A fitted model's guesses for known or invented materials.

Within ML-r2SCAN, Ca5Pd3Te2 (Cmcm, #63) is found to have a CIELAB lightness of 66.4.
Within ML-r2SCAN, GeCeMn (Pnma, #62) is found to have a CIELAB lightness of 74.3.
UGaTe (P4/nmm, #129) was studied in ML-r2SCAN+rVV10, where its CIELAB lightness equals 67.4.
LuMg2Rh (Pc, #7) was studied in ML-r2SCAN, where its CIELAB lightness equals 78.6.